This document contains no calculations or measurements, only machine-learned estimates of what each named method would give. Some random noise has been added.

ML-estimated r2SCAN | one B atom in an interstitial position where amorphous In0.9P0.1O1.6 meets Si(001) (remark: an idealized interface; a learned potential made the glass) | interfacial segregation energy | about -4.4 eV
The complex binding energy (sum of the two neutral formation energies minus that of the neutral pair) that ML-estimated HSE06 assigns to substitutional Cd on the B site paired with the Pd interstitial at nearest-neighbour distance in bulk hexagonal BN is 5.0 eV.
For α-quartz SiO2 with one As atom in place of a host Si atom sitting right next to the Se-on-O substitution, we find the ML-estimated HSE06 neutral-pair binding energy (positive when the pair is more stable than its separate neutral parts) to be 1.08 eV.
Note on B occupying one Ga site paired with a single F atom replacing Sb at nearest-neighbour distance in zinc-blende GaSb: neutral-pair binding energy with ML-estimated HSE06 is about 0.18 eV.
Density functional theory with ML-estimated r2SCAN puts the segregation energy (negative when the best interface site is more stable than a site inside the semiconductor) for a substitutional Bi atom placed at the Ni3Sb-on-Si(111) interface (remark: an idealized interface) at about -1.36 eV.
At the ML-estimated r2SCAN level, the best-site segregation energy for Te at a site normally held by Si placed at the TaB2-on-Si(110) interface (remark: an idealized interface) is -3.0 eV.
For reference, the ML-estimated r2SCAN+rVV10 work of separation after relaxation for an overlayer of Tl(0001) on B-ended aluminium diboride-type TaB2(0001) with 5.4e14 O atoms per square centimetre at the buried interface (remark: this method has passed no lab check, and failed one on pairs that react) is 1.1 J/m².
In the case of an overlayer of Ag(001) on ZrO2(-111) (baddeleyite structure) with 1.1e15 atoms/cm² of B at the buried interface (remark: this method failed a lab check: a work of adhesion's change between two substrates), the work of adhesion (energy per area to part the interface into relaxed surfaces, leaving the impurity where the energy is lower) from ML-estimated r2SCAN+rVV10 is 1.1 J/m2.
The ML-estimated r2SCAN prediction for the interface segregation energy of a substitutional Ge atom in the interfacial region of YGa6/Si(001) (remark: an idealized interface) is -0.21 eV.
Property: segregation energy (minimum dopant energy over interface sites minus its energy within the semiconductor); system: amorphous Mg0.8Al0.2O1.1 on Si(001) with substitutional Sn on the Si site at the interface (remark: an idealized interface; a learned potential made the glass); ML-estimated r2SCAN value: -0.3 eV.
Note that the ML-estimated r2SCAN interface segregation energy (referenced to the dopant inside the semiconductor, negative if the best interface site attracts it) for an interface between ScPt3 and Si(111) containing Ge on a host lattice site (remark: an idealized interface) is -0.4 eV.
Turning to the Al_Si substitutional defect at the interface of Si(001) with an overlayer of LaC2 (remark: an idealized interface), the ML-estimated r2SCAN interface segregation energy (referenced to the dopant inside the semiconductor, negative if the best interface site attracts it) amounts to -0.9 eV.
The ML-estimated HSE06 prediction for the neutral-pair binding energy of the As_Ge substitutional defect as a nearest neighbour of a single H atom replacing Si in SiGe (F-43m) is 1.9 eV.
Evaluating the pairing energy (isolated neutral defects minus neutral pair, positive if bound) for the first-neighbour pair formed by an extra Ta atom between lattice sites and substitutional Fe in silicon with ML-estimated HSE06 gives about 2.3 eV.
With exchange and correlation described by ML-estimated HSE06, the pair binding energy for a vacancy immediately neighbouring the Ta_i defect in Si (remark: all defects neutral) is 2.9 eV.
In ML-estimated r2SCAN, the interfacial work of separation associated with SiO2(111) (α-cristobalite structure) covered first with 1.9e14 atoms/cm² of Si and then with CuPd(110) (remark: not checked against measurements) is about 0.5 J/m2.
As for GeO2 (P3121) containing the W_i defect and a single Se atom replacing O as nearest neighbours, the association energy (energy released on pairing, with all species neutral) with ML-estimated HSE06 comes out at -1.2 eV.
For the defect-pair binding energy for a single B atom replacing Ge immediately neighbouring one Ni atom in place of a host Si atom in SiGe (remark: all defects neutral), the ML-estimated HSE06 value is about -0.4 eV.
